Machine-learning estimates, not calculations

Crystal; Method; Remark; Result
PrN(100) [Fm-3m]/HfO2(100) [P4_2/nmc]; ML-predicted r²SCAN+rVV10; -; interface separation energy 1.3 J/m^2
ZrSi(001) [Cmcm]/InAs(110) [F-43m]; ML-predicted r²SCAN+rVV10; this method failed a lab check: work of separation; interface separation energy 1.43 J/m^2
FePt(100) [P4/mmm]/Sn(101) [I4_1/amd]; ML-predicted r²SCAN+rVV10; -; interface separation energy 3.36 J/m^2
Co(0001) on Ni2B(101) (CuAl2 structure); ML-predicted r²SCAN+rVV10; this method has passed no lab check, and failed one on pairs that react; work of interfacial separation per unit area 4.15 J/m^2
Cu2SnTe3(101) [Imm2]/TiSi2(010) [Fddd]; ML-predicted r²SCAN+rVV10; -; interface separation energy 1.34 J/m^2
Nb3Si2(110) [P4/mbm]/Ag2GeS3(100) [Cmc2_1]; ML-predicted r²SCAN+rVV10; this method failed a lab check: work of separation; interface separation energy 2.45 J/m^2
PdAs2(110) [Pa-3]/HoAs(100) [Fm-3m]; ML-predicted r²SCAN+rVV10; -; interface separation energy 1.23 J/m^2
Co(0001) on ZrO2(110) (polar orthorhombic hafnia structure); ML-predicted r²SCAN+rVV10; this method failed a lab check: a work of adhesion's change between two substrates; work of interfacial separation per unit area 1.71 J/m^2
Fm-3m Xe(100) on C2/m Ga4GeO8(001); ML-predicted r²SCAN+rVV10; -; interface separation energy 0.23 J/m^2
film of CuZn(110) on TiSi-terminated Ti5Si3(10−11) (Mn5Si3 structure); ML-predicted r²SCAN+rVV10; this method has passed no lab check, and failed one on pairs that react; work of interfacial separation per unit area 2.9 J/m^2
Ag2MoO4(111) [Fd-3m]/MoS2(0001) [R3m]; ML-predicted r²SCAN+rVV10; -; interface separation energy 0.48 J/m^2
Ag3Sn(001) [Pmmn]/VIr3(100) [Pm-3m]; ML-predicted r²SCAN+rVV10; -; interface separation energy 3.44 J/m^2
Fd-3m Mg2GeO4(110) on Pm-3m BaSnO3(110); ML-predicted r²SCAN+rVV10; -; interface separation energy 3.29 J/m^2
MnPt(101) [P4/mmm]/SrPd5(0001) [P6/mmm]; ML-predicted r²SCAN+rVV10; -; interface separation energy 3.73 J/m^2
Cmc21 Mg2PN3(100) on C2/c Ta2O5(100); ML-predicted r²SCAN+rVV10; -; interface separation energy 2.5 J/m^2
I41md NbP(101) on I41/amd WB(001); ML-predicted r²SCAN+rVV10; -; interface separation energy 3.49 J/m^2